Calculated results with some random noise added

formula, symmetry, system, functional, remark, result
β-Ga2O3, -, C on O's site next to Ge on Ga's site, approximate HSE06, the host may rearrange around C_O–Ge_Ga(+7); C_O–Ge_Ga(+7) may not be converged; C_O–Ge_Ga(+5) may not be converged; the host may rearrange around C_O–Ge_Ga(+5), energy of the +7/+5 transition above the valence band top 1.04 eV
MoS2, -, "interstitial Na atom [+1], bulk 2H", approximate HSE06, "r2SCAN's barrier changed by -0.16 eV from the smaller supercell to the larger, so it may not be converged in the cell's size", long-range migration barrier (within the (0 0 1) plane) 1.13 eV
monoclinic ZrO2, -, Ge on Zr's site next to Ta on Zr's site, approximate HSE06, some electrons of Ge_Zr–Ta_Zr(-2) may be the host's own, binding energy for Ge_Zr(-2) + Ta_Zr(0) → Ge_Zr–Ta_Zr(-2) -0.19 eV
GaP, F-43m, "-4 state of substitutional Zn on the Ga sublattice diffusing with a Ga vacancy, zinc-blende", approximate r2SCAN, "The guest and the vacancy have formal charges of one sign, so they may repel, and be kept together only by the definition", long-range migration barrier (in all three dimensions) 1.81 eV
wurtzite AlN, -, first-neighbour pair formed by substitutional Si on the Al site and Y on the Al sublattice, approximate HSE06, -, "+1/0 level, VBM-referenced 4.8 eV"
α-Al2O3, R-3c, nearest-neighbor pair of zinc at an aluminum site and carbon at an aluminum site, approximate HSE06, -, "energy lowering upon pairing, C_Al(-1) + Zn_Al(-1) → C_Al–Zn_Al(-2) 0.03 eV"
cubic Y2O3, Ia-3, Si atom occupying an Y site next to substitutional Si on the Y sublattice, approximate HSE06, the host may rearrange around Si_Y–Si_Y(0), binding energy of the pair in charge state 0 1.39 eV
rutile (TiO2), -, Nb on Ti's site next to a vacancy of O, approximate HSE06, sensitive to the host's soft mode; Nb_Ti–v_O(+3) may not be converged, depth of the +3/0 level below the CBM 0.02 eV
cuprite Cu2O, -, O monovacancy as a nearest neighbour of Cl occupying one O site, approximate HSE06, -, transition level above valence band (0/-1) 1.1 eV
Rh, Fm-3m, "Re_Rh–V_Rh complex, fcc", approximate r2SCAN, -, energy barrier for diffusion (excluding formation) (in all three dimensions) 2.97 eV
wurtzite GaN, P63mc, Zn on the Ga site beside a B atom occupying a Ga site, approximate HSE06, -, binding energy for B_Ga(0) + Zn_Ga(-1) → B_Ga–Zn_Ga(-1) 0.07 eV
wurtzite ZnO, -, Sn_Zn substitutional defect and the Cu_Zn substitutional defect side by side, approximate HSE06, -, binding energy (positive if they attract) (Fermi level at the conduction band's bottom) 0.73 eV